Machine-learning estimates, not calculations

Crystal  Method  Remark  Work of separation per unit area [J/m²]
P63/mmc Ta4AlC3(0001) on Immm Li2PdO2(001)  ML-estimated r2SCAN+rVV10  this method failed a lab check: work of separation  2.7
CaAgP(10-10) (P-62m)/PbS(100) (Fm-3m) junction  ML-estimated r2SCAN+rVV10  -  1.15